crystal & space group & theory & result \\
\hline
non-crystalline aluminum zinc lanthanum magnesium oxide (Al$_{0.5}$Zn$_{0.24}$La$_{0.2}$Mg$_{0.06}$O$_{1.35}$) & - & an ML model of a learned potential & density 4.07 g/cc \\
SrMg2P2 & P-3m1 & ML-r²SCAN & total (electronic + ionic) dielectric constant 12.7 \\